Machine-learning estimates for possibly hypothetical materials (not first-principles results).

[ML-r2SCAN meta-GGA] Ca₃SiS₅ (#186): electronic permittivity = 4.79
[ML-r²SCAN+rVV10 with HSE06 band edges] cubic TiW(110) [bcc (110)]/tetragonal SnO(001) stack (remark: this method failed a lab check): electron barrier = -0.13 eV
[ML-HSE06 hybrid DFT] LiAgZrO₃ (#12): static dielectric constant = 18.1
[ML-HSE06 with spin–orbit coupling] Zn₀.₅₆₂₅Cd₀.₄₃₇₅Se/In₀.₂₅Ga₀.₇₅As₀.₁₈₇₅Sb₀.₈₁₂₅ heterostructure on Zn₀.₃₇₅Cd₀.₆₂₅Se(001) (remark: this method failed a lab check): hole barrier from the first layer into the second = -1.56 eV
[ML-r²SCAN+rVV10] monolayer BiOI on PdBi2: unrelaxed work of separation = 0.29 J/m²
[ML-r²SCAN with HSE06 band edges] ScIr on Si(110), with segregated In (remark: this method failed a lab check): electron barrier = 0.39 eV
[ML-HSE06 hybrid DFT] NaBe2BO4 (I-42m), interstitial Na (remark: further charges may be stable): transition level above valence band (+1/0) = 7.61 eV
[ML-r²SCANh] LiAgTe₆ (#1), neutral vacant Te site, Te-rich conditions: formation energy = 0.53 eV
[ML-r²SCAN+rVV10 with HSE06 band edges] W(110) bonded to YAlO₃(100) (orthorhombic perovskite structure): electron barrier = 2.98 eV
[ML-r2SCAN meta-GGA] K₂PaS₃ (#12): mean lattice thermal conductivity with one isotope of each element at 300 K by the Boltzmann equation in r2SCAN = 2.60 W/(m K)
[ML-r²SCAN+rVV10] HgZnTe2 (I-42d), Zn and Hg on each other's sites, charge: 0: energy to exchange two nearby atoms = 0.09 eV
[ML-r²SCAN with hybrid band edges, after melting in r²SCAN] a-Hf₂Pr₂O₇/Si insulator-semiconductor interface (remark: this method failed a lab check; 4f levels left out): electron barrier = 1.73 eV